Machine-learning estimates, not calculations

- polar orthorhombic HfO2, substitutional W on the Hf site adjacent to the H interstitial: ML-estimated HSE06 (remark: shallow levels aren't counted) transition level above valence band (+1/0) 3.82 eV
- α-Al2O3, extra K atom between lattice sites paired with substitutional C on the O site at nearest-neighbour distance: ML-estimated HSE06 (remark: shallow levels aren't counted) +5/+4 level relative to the VBM 1.19 eV
- baddeleyite (ZrO2), C_O-Cu_i pair: ML-estimated HSE06 (remark: shallow levels aren't counted) thermodynamic charge transition level (+5/+2) from the valence band 2.63 eV
- β-Ga2O3 in C2/m, Ca in place of one Ga atom paired with Cu substituting for Ga: ML-HSE06 (remark: shallow levels aren't counted) transition level above valence band (-2/-3) 3.32 eV
- 4H-SiC, Ti atom occupying a Si site paired with Ti substituting for Si: ML-HSE06 (remark: shallow levels aren't counted) 0/-1 ionization level above the VBM 2.85 eV
- cubic diamond (C), Mg on the C site next to interstitial Na: ML-predicted HSE06 (remark: shallow levels aren't counted) (+1/0) level measured from the valence band maximum 1.48 eV
- quartz (SiO2) in P3221, single Be atom replacing Si with one F atom in an interstitial position as its nearest neighbour: surrogate HSE06 (remark: shallow levels aren't counted) 0/-1 thermodynamic level (from VBM) 1.62 eV
- diamond cubic elemental silicon in Fd-3m, interstitial vanadium atom next to a substitutional aluminum impurity: ML-estimated hybrid DFT (HSE06) (remark: shallow levels aren't counted) (+2/+1) level relative to the valence band maximum 0.02 eV
- wurtzite ZnO, single As atom replacing Zn in the first coordination shell of the Zn interstitial: estimated HSE06 (remark: shallow levels aren't counted) +3/+2 thermodynamic level (from VBM) 1.79 eV
- wurtzite GaN, complex of a sulfur atom occupying a nitrogen site and interstitial beryllium: ML-predicted HSE06 (remark: shallow levels aren't counted) transition level for +3/+1 relative to the VBM 2.82 eV
- bixbyite In2O3, C on In's site next to Si on In's site: estimated HSE06 (remark: shallow levels aren't counted) +3/+2 ionization level above the VBM 0.43 eV